Machine-learning estimates, not calculations

Calculations on F substituting for C directly beside substitutional Sn on the Si site in 4H-SiC with ML-HSE06 (remark: shallow levels aren't counted) yield a 0/-1 level relative to the VBM of 2.93 eV.
With ML-predicted HSE06, we obtain for the La_Hf-N_i pair in monoclinic HfO2 (remark: shallow levels aren't counted) a position of the -1/-2 level above the VBM of 2.87 eV.
With ML-predicted HSE06, we obtain for one Be atom in place of a host Al atom immediately neighbouring P at a site normally held by O in α-Al2O3 (remark: shallow levels aren't counted) a -1/-2 charge-state transition energy above the VBM of 4.44 eV.
With ML-estimated HSE06, we obtain for a complex of Cl in place of one O atom and a N atom occupying an O site in c-In2O3 (remark: shallow levels aren't counted) a position of the +1/0 level above the VBM of 1.4 eV.
With surrogate HSE06, we obtain for a vacant Ga site beside Lu in place of one In atom in InGaZnO4 in P2/m (an ordered alloy) (remark: shallow levels aren't counted) a location of ε(0/-2) above the valence band edge of 1.66 eV.
Calculations on the nearest-neighbour pair of F at an interstitial site and a single Si vacancy in alpha-quartz SiO2 in P3221 with ML-estimated HSE06 (remark: shallow levels aren't counted) yield a transition level above valence band (0/-1) of 2.59 eV.
Calculations on F at a P site next to an In interstitial in cubic InP in F-43m with ML-estimated HSE06 (remark: shallow levels aren't counted) yield a +3/+1 charge-state transition energy above the VBM of 0.6 eV.
With ML-estimated HSE06, we obtain for a single B atom replacing Zr as a nearest neighbour of Zn occupying one Hf site in HfZrO4 in Pc (an ordered alloy) (remark: shallow levels aren't counted) a thermodynamic -1/-3 level above the valence band of 1.64 eV.